Surrogate-model predictions for possibly hypothetical materials (not first-principles results).

Within ML-r²SCAN, Sc2Al2Se3O3 in Pm is found to have a maximum longitudinal piezoelectric strain coefficient of 6 pC/N.
Within ML-r²SCAN + SOC, C28H28CdBr2N8 in P-1 is found to have a VB spin splitting of 0.0 meV.
Within ML-r²SCAN+U, Cr2Nb3O10 in P42/mnm is found to have a highest magnetic moment on any atom of 2.5 Bohr magnetons.
Y2SiAs4Au5 in P21/m was studied in ML-r²SCAN, where its elastic stiffness C11 equals 127 GPa.